Estimates, from a fitted model

Columns: ML-estimated fundamental band gap [eV]; ML-estimated volume per atom [Å^3]; ML-estimated heat conductivity [W/(m K)]; ML-estimated hardness [GPa]
Sr₂MgBrO₂ 3.9, 18.47, 4.14, 3.82
Na₂MnInO₆ 1.7, 12.37, 2.52, 3.56
SrSe₃ 1.6, 26.2, 1.16, 1.82
V₀.₉₆Ti₀.₀₄AgI₂O₈ 2.2, 14.31, 0.89, 2.86
Al0.16TePb0.84 0.50, 32.8, 0.85, 0.62
Na₂BaSiS₄ (I4̄2d) 4.3, 24.0, 1.42, 2.12
AgAl₀.₉₆Pb₀.₀₄S₂ 3.1, 21.1, 0.82, 2.33
Zn₀.₉Ga₀.₁P₀.₀₄S₀.₉₆ 3.2, 19.89, 5.7, 2.87